anti-bixbyite Ca<sub>3</sub>N<sub>2</sub> | an ML model of an optimally tuned hybrid | estimated VBM–CBM gap 2.4 eV
MgRuSnO4 (P21) | ML-HSE06 | estimated VBM–CBM gap 1.7 eV
Ga5Sb4P (I-4) | ML-HSE06+D3 | estimated VBM–CBM gap 1.2 eV
ZrMgCl<sub>6</sub> (#163) | ML-HSE06 | estimated VBM–CBM gap 4.9 eV